Surrogate-model predictions (not first-principles results):

We ran ML-r2SCAN on In₄Sc₂YS₄ in Immm and found that its reflectivity at the dip is 39 %.
We ran ML-r2SCAN on Al₃Ga₄AuCa₂ in P4̄m2 and found that its reflectivity at the dip is 54 %.